WSSe monolayer (S side down) in contact with Ti2CCl2; ML-r2SCAN+rVV10 with HSE06 band edges (remark: this method failed a lab check); n-type Schottky barrier 0.72 eV
MoSSe monolayer (S side down) in contact with Ir(100); ML-r2SCAN+rVV10 with HSE06 band edges (remark: this method failed a lab check); n-type Schottky barrier 0.75 eV
TiS3 monolayer in contact with 1T-TaSe2; ML-r2SCAN+rVV10 with HSE06 band edges (remark: this method failed a lab check); n-type Schottky barrier 0.45 eV
WSi2N4 monolayer in contact with Ga(010); ML-r2SCAN+rVV10 with HSE06 band edges (remark: this method failed a lab check); n-type Schottky barrier 1.43 eV
WSe2 monolayer in contact with Pt(111); ML-r2SCAN+rVV10 with HSE06 band edges (remark: this method failed a lab check); n-type Schottky barrier 1.17 eV
BiOI monolayer in contact with CoSi2(110); ML-r2SCAN+rVV10 with HSE06 band edges (remark: this method failed a lab check); n-type Schottky barrier -0.26 eV
ZrNCl monolayer in contact with CoSi2(111); ML-r2SCAN+rVV10 with HSE06 band edges (remark: this method failed a lab check); n-type Schottky barrier 0.43 eV
SnO monolayer in contact with Sb(0001); ML-r2SCAN+rVV10 with HSE06 band edges (remark: this method failed a lab check); n-type Schottky barrier 1.86 eV